# Properties predicted by machine learning

## LaYGe2O7 [No. 74]
ML-r2SCAN results
formation energy from the elements: -2.80 eV/atom

## Mg19InAg9Pt8 [No. 162]
ML-r2SCAN results
formation energy from the elements: -0.51 eV/atom